Approximate values from a learned model (not simulated directly)

tetragonal ordered Te0.5S0.5Bi (I-42m) by ML-r²SCAN+rVV10 -> wavelength (dip in reflectance) 637 nm
orthorhombic Ga3Ge10As2Pd21Pt14 (Cmc2_1) by ML-r²SCAN -> wavelength (dip in reflectance) 544 nm